Surrogate-model predictions for possibly hypothetical materials.

At the ML-DFT (r2SCAN) level, a dilute Co solute in Zr (P6/mmm) shows a heat of solution from its element of 0.89 eV.